crystal; symmetry; functional; permittivity at 633 nm (ε1)
HfV6Zn; C2/m; ML-r²SCAN; -0.7
YRh2Sn; P4/mmm; ML-r²SCAN; 2.8
Y3Ru2Ga9; Immm; ML-r²SCAN; 5.3
Sm3Os; I-42m; ML-r²SCAN; 2.5
NiAuTe2; P2_12_12; ML-r²SCAN; -0.8
Li2LuCu2Te4; R-3m; ML-r²SCAN; 5.7
Mg2GaAl; Amm2; ML-r²SCAN; -16.3
Y2Mn4GaSi3; P-4m2; ML-r²SCAN; 3.5